Neural-network predictions for real and hypothetical materials (not simulated directly)

Crystal & Symmetry & Functional & E_form (SOC) [eV atom⁻¹] \\
\hline
Pt3Ru2Sn2 & #166 & ML-r2SCAN & -0.15 \\
Na3TaSe3S & R3m & ML-r2SCAN+rVV10 & -1.15 \\
HgLi4AuO4 & #12 & ML-r2SCAN & -1.38 \\
Cu3P4Se3I3 & #62 & ML-r2SCAN+rVV10 & -0.19 \\